Compound, Space group, Case, Method, HSE06 adsorption energy of CO [eV]
Ta2ZrOs, Fm-3m, (110) surface, an ML model of the study of adsorption in HSE06 (starting from r2SCAN's structures), -2.93